Learned estimates of DFT results for possibly hypothetical materials (not first-principles results):

tetragonal ordered Mg0.25Cd0.75Te(001) slab (P-4m2)
functional: ML-r2SCAN+rVV10
IP: 5.64 eV

orthorhombic Ca2GeO4(130) slab (Cmc2_1)
functional: ML-r2SCAN meta-GGA
IP: 4.70 eV

tetragonal GeS2(114) slab (I-42d)
functional: ML-r2SCAN meta-GGA
IP: 6.20 eV

hexagonal Li2Ca2BiSb(30-31) slab (P-6m2)
functional: ML-r2SCAN+rVV10
IP: 3.58 eV